formula & space group & system & method & remark & result \\
\hline
amorphous Si23.2Y13.9Ti1.5O42.9N18.4 & - & - & ML-HSE & a learned potential made the glass & estimated band gap including tail states 3.8 eV \\
O3 Ra1 Si1(100) surface & Pnma & from the bulk band edges & ML-r²SCAN & - & ionization potential (IP) 6.1 eV \\